orthorhombic CaS$_7$Sc$_4$ (Immm, #71)
functional: ML-r2SCAN shifted to the HSE06 gap + SOC
static electronic birefringence: 0.099

monoclinic AgCl$_5$Yb$_2$ (C2/c, #15)
functional: ML-r2SCAN shifted to the HSE06 gap + SOC
static electronic birefringence: 0.036

trigonal Cs$_6$F$_{12}$Tl (P31c, #159)
functional: ML-r2SCAN shifted to the HSE06 gap
static electronic birefringence: 0.027

Cs2NbBrO5 (I4mm)
functional: ML-r2SCAN+rVV10 shifted to the HSE06 gap
static electronic birefringence: 0.140

tetragonal CaLu$_2$Mg$_2$O$_{12}$Ti$_3$ (I4$_1$/acd, #142)
functional: ML-r2SCAN shifted to the HSE06 gap
static electronic birefringence: 0.0159

Sr2CaPbSe4 (P2/m)
functional: ML-r2SCAN+rVV10 shifted to the HSE06 gap
static electronic birefringence: 0.036

monoclinic Cl$_4$Cs$_2$F$_2$U (C2/m, #12)
functional: ML-r2SCAN+rVV10 shifted to the HSE06 gap
static electronic birefringence: 0.049

monoclinic BaI$_4$Li$_2$ (C2/m, #12)
functional: ML-r2SCAN shifted to the HSE06 gap + SOC
static electronic birefringence: 0.034

rhombohedral ordered CaTe$_{0.5}$S$_{0.5}$ (R-3m, #166)
functional: ML-r2SCAN+rVV10 shifted to the HSE06 gap
static electronic birefringence: 0.0105

Rb2CrF8 (Pnma)
functional: ML-r2SCAN+rVV10 shifted to the HSE06 gap
static electronic birefringence: 0.064

triclinic C$_5$H$_9$PO$_6$S (P-1, #2)
functional: ML-r2SCAN+rVV10 shifted to the HSE06 gap
static electronic birefringence: 0.162

C13H11Cl3O (P-1)
functional: ML-r2SCAN+rVV10 shifted to the HSE06 gap
static electronic birefringence: 0.31

orthorhombic Br$_{15}$Ga$_3$Li$_3$Ti (Pmmn, #59)
functional: ML-r2SCAN+rVV10 shifted to the HSE06 gap
static electronic birefringence: 0.037

tetragonal O$_{12}$Sr$_3$V$_5$ (I4$_1$/acd, #142)
functional: ML-r2SCAN+U shifted to the HSE06 gap
static electronic birefringence: 0.143

triclinic F$_2$LiSe$_6$ (P-1, #2)
functional: ML-r2SCAN+rVV10 shifted to the HSE06 gap
static electronic birefringence: 0.84

trigonal Mg$_3$O$_6$Se (P3$_1$21, #152)
functional: ML-r2SCAN+rVV10 shifted to the HSE06 gap
static electronic birefringence: 0.0146